Q: What does ML-DFT-r2SCAN give for Ga3Fe2Ge3N2 (P4mm)?
A: The interband ε2 (0.5 eV) is 21.0.

Task: estimate the ML-DFT-r2SCAN result for Zr2Ti4NbZn12Pd2 (P31m).
Answer: interband ε2 (0.5 eV) 74

Task: estimate the ML-DFT-r2SCAN result for La5GaAl2 (I4/mcm).
Answer: interband ε2 (0.5 eV) 74

Q: What does ML-DFT-r2SCAN give for SrRh4P2 (P4_2/mnm)?
A: The interband ε2 (0.5 eV) is 43.5.